Crystal & Theory & Remark & Static dielectric constant \\
\hline
amorphous N81Al19 oxynitride with 25% N & ML-r2SCAN & a learned potential made the glass & 6.34 \\
Ti-Si-O glass (cation ratio Ti:Si = 56:44) & ML-r2SCAN & a learned potential made the glass & 10.9 \\
amorphous Ba72Sb28 oxide & ML-r2SCAN & a learned potential made the glass & 15.0 \\
Te-Sb-Ge glass (16 at.% Sb and 3 at.% Ge, balance Te) & ML-r2SCAN & a learned potential made the glass & 41.8 \\
aluminum silicon titanium oxide glass (Al₀.₆Si₀.₂₉Ti₀.₁₁O₁.₇) & ML-r2SCAN & a learned potential made the glass & 7.8 \\
SiHfON glass (20.3 at.% Si, 17.3 at.% Hf, 36.8 at.% O and 25.6 at.% N) & ML-r2SCAN & a learned potential made the glass & 12.6 \\
Hf-Ta-Nb-O glass (cation ratio Hf:Ta:Nb = 77:14:9) & ML-r2SCAN & a learned potential made the glass & 19.6 \\
IGTO glass (Sn:Ga:In = 39:32:29) & ML-r2SCAN & a learned potential made the glass & 14.3 \\
amorphous Ti40Si37W23 oxide & ML-r2SCAN & a learned potential made the glass & 9.6 \\
Si₀.₃₁₄C₀.₃₁₄N₀.₃₇₃:H glass (49 at.% H, mass density 2.296 g cm⁻³) & ML-r2SCAN & a learned potential made the glass & 5.88 \\
zirconium phosphorus aluminum oxide glass (Zr₀.₅₂P₀.₃Al₀.₁₈O₂.₀₆) & ML-r2SCAN & a learned potential made the glass & 12.4 \\
hafnium silicon barium oxide glass (Hf₀.₄₉Si₀.₃₈Ba₀.₁₃O₁.₈₇) & ML-r2SCAN & a learned potential made the glass & 11.2 \\
Al-Si-Hf-O glass (cation ratio Al:Si:Hf = 76:17:7) & ML-r2SCAN & a learned potential made the glass & 8.4 \\
amorphous Nb61C39 at 2.618 g/cm³ & ML-r2SCAN & a learned potential made the glass & 16.6 \\
HfLuON glass (34.1 at.% Hf, 2.6 at.% Lu, 46.3 at.% O and 17.1 at.% N) & ML-r2SCAN & a learned potential made the glass & 22.3 \\
SiLaBON glass (33.3 at.% Si, 3.5 at.% La, 1.9 at.% B, 34.3 at.% O and 27 at.% N) & ML-r2SCAN & a learned potential made the glass & 7.6 \\